Rough figures, taken from calculations and perturbed at random

At the approximate hybrid DFT (HSE06) level, migration of the B interstitial in 3C-carborundum (charge state +1) (remark: The lowest form's or the saddle's largest moves, in the smaller cell and then in HSE06, add up to over 0.8 Å, so HSE06's value is less sure) shows a 3D migration barrier of 0.76 eV. At the approximate DFT (r2SCAN) level, P migration by the vacancy mechanism in InGaAs2 (P-4m2) (ordered zinc-blende, on As's site, paired with a vacancy of As, charge +1) shows an energy barrier for migration within the (0 0 1) plane of 2.41 eV. According to approximate DFT (r2SCAN), migration of the Ti interstitial in zinc-blende gallium monoarsenide (charge state +2, unpaired electrons: 2) has a 3D migration barrier of 1.6 eV. According to approximate DFT (r2SCAN), migration of the Pd interstitial in rhombohedral yttrium oxide fluoride (charge state 0) has an energy barrier for migration within the (0 0 1) plane of 1.99 eV. At the approximate DFT (r2SCAN) level, F migration by the vacancy mechanism in ZrO2 (P21/c) (monoclinic, on O's site, paired with a vacancy of O, charge +1) shows an energy barrier for migration within the (1 0 0) plane of 2.13 eV. At the approximate hybrid DFT (HSE06) level, migration of the Cl interstitial in bixbyite yttrium sesquioxide (charge state -1) shows a 3D migration barrier of 1.75 eV. According to approximate DFT (r2SCAN), Cl migration by the vacancy mechanism in Al2O3 (R-3c) (corundum, on O's site, paired with a vacancy of O, charge +1) (remark: At the highest saddle the closed shell isn't the lowest electronic state) has an energy barrier for migration within the (0 0 1) plane of 4.86 eV. At the approximate hybrid DFT (HSE06) level, migration of the Ga interstitial in zinc-blende indium monophosphide (charge state +1) shows a 3D migration barrier of 1.51 eV. According to approximate DFT (r2SCAN), Ca migration by the interstitial mechanism in Cu2O (Pn-3m) (cuprite, charge +2) has a 3D migration barrier of 0.43 eV. According to approximate DFT (r2SCAN), Cr migration by the interstitial mechanism in LaAlO3 (R-3c) (rhombohedral, charge +2, unpaired electrons: 4) has a 3D migration barrier of 1.62 eV. According to approximate hybrid DFT (HSE06), migration of the Mn interstitial in hexagonal boron nitride (charge state 0, unpaired electrons: 3) has an energy barrier for migration within the (0 0 1) plane of 0.41 eV. According to approximate DFT (r2SCAN), migration of the Sn interstitial in zinc-blende cadmium(II) telluride (charge state +2) has a 3D migration barrier of 0.7 eV. According to approximate hybrid DFT (HSE06), diffusion of the In_Ti-Vac_Ti complex in rutile titanium(IV) oxide (charge state -5) (remark: The guest and the vacancy have formal charges of one sign, so they may repel, and be kept together only by the definition) has a 3D migration barrier of 1.7 eV. According to approximate hybrid DFT (HSE06), Li migration by the interstitial mechanism in GaP (F-43m) (zinc-blende, charge +1) has a 3D migration barrier of 0.33 eV. According to approximate DFT (r2SCAN), migration of the F interstitial in zinc-blende ZnSe (charge state -1) has a 3D migration barrier of 1.38 eV. According to approximate DFT (r2SCAN), migration of the Sn interstitial in wurtzite aluminium nitride (charge state 0) (remark: r2SCAN's barrier changed by +0.33 eV from the smaller supercell to the larger, so it may not be converged in the cell's size) has an energy barrier for migration within the (0 0 1) plane of 1.44 eV. According to approximate hybrid DFT (HSE06), diffusion of the Fe_La-Vac_La complex in hexagonal lanthanum sesquioxide (charge state -3, unpaired electrons: 5) has an energy barrier for migration within the (0 0 1) plane of 1.57 eV. According to approximate hybrid DFT (HSE06), migration of the Au interstitial in tetragonal strontium titanium trioxide (charge state +1) has a 3D migration barrier of 2.29 eV. According to approximate DFT (r2SCAN), diffusion of the N_O-Vac_O complex in bixbyite diindium trioxide (charge state +1) has a 3D migration barrier of 1.39 eV. At the approximate DFT (r2SCAN) level, O migration by the vacancy mechanism in TiN (Fm-3m) (rock-salt, on N's site, paired with a vacancy of N) shows a 3D migration barrier of 3.5 eV. At the approximate hybrid DFT (HSE06) level, migration of the K interstitial in α-quartz silicon(IV) oxide (charge state +1) shows an E_mig along [0 0 1] of 0.27 eV. According to approximate DFT (r2SCAN), vacancy-mediated vanadium diffusion on the Ni sublattice in fluorite-type nickel disilicide (remark: The search reached its limit of time before it had tried every likely hop, so a lower path is likelier than usual; The final single points moved r2SCAN's barrier by +0.37 eV, so it depends on the k-points, or on which electronic state a run finds; In r2SCAN the search met a form with two or more host atoms on other elements' sites, 2.4 eV under the path's top) has a 3D migration barrier of 2.96 eV. At the approximate DFT (r2SCAN) level, migration of the Ti interstitial in polar orthorhombic hafnium(IV) oxide (charge state +2, unpaired electrons: 2) (remark: r2SCAN's barrier changed by +0.40 eV from the smaller supercell to the larger, so it may not be converged in the cell's size; If the spin changes on the way, to 0 unpaired electrons, the barrier in r2SCAN could be as low as 2.57 eV) shows an E_mig along [0 0 1] of 2.78 eV. At the approximate hybrid DFT (HSE06) level, migration of the Zr interstitial in rutile germanium(IV) oxide (charge state +4) (remark: In r2SCAN a form with the displaced host atom further from the guest, or the host further rearranged, lies up to 0.6 eV below the lowest compact form) shows a 3D migration barrier of 1.69 eV. According to approximate hybrid DFT (HSE06), migration of the Ru interstitial in rhombohedral lithium metatantalate (charge state +2) has a 3D migration barrier of 3.57 eV. According to approximate DFT (r2SCAN), Mn migration by the vacancy mechanism in Pt (Fm-3m) (fcc, on Pt's site, paired with a vacancy of Pt) (remark: In r2SCAN the guest polarises the host, so that the supercell has 16 Bohr magnetons at the lowest form, and 8 at the saddle) has a 3D migration barrier of 1.09 eV. According to approximate DFT (r2SCAN), migration of the In interstitial in zinc-blende aluminium arsenide (charge state +3) has a 3D migration barrier of 1.77 eV. At the approximate hybrid DFT (HSE06) level, migration of the Si interstitial in fluorite-type calcium difluoride (charge state +4) (remark: 8 of the search's elastic bands or relaxations gave no result, which could hide a lower path; r2SCAN's barrier changed by -0.53 eV from the smaller supercell to the larger, so it may not be converged in the cell's size; Not every hop of the path was converged in the final supercell; The lowest form's or the saddle's largest moves, in the smaller cell and then in HSE06, add up to over 0.8 Å, so HSE06's value is less sure) shows a 3D migration barrier of 1.34 eV. According to approximate DFT (r2SCAN), Si migration by the vacancy mechanism in ZnTe (F-43m) (zinc-blende, on Zn's site, paired with a vacancy of Zn, charge 0) has a 3D migration barrier of 2.01 eV. At the approximate hybrid DFT (HSE06) level, migration of the K interstitial in zinc-blende ZnS (charge state +1) (remark: The lowest form's or the saddle's largest moves, in the smaller cell and then in HSE06, add up to over 0.8 Å, so HSE06's value is less sure) shows a 3D migration barrier of 0.61 eV. According to approximate DFT (r2SCAN), diffusion of the P_N-Vac_N complex in rock-salt zirconium(III) nitride has a 3D migration barrier of 3.92 eV. At the approximate DFT (r2SCAN) level, Be migration by the interstitial mechanism in HfZrO4 (Pc) (ordered ferroelectric, charge +2) shows an E_mig along [1 0 0] of 0.65 eV.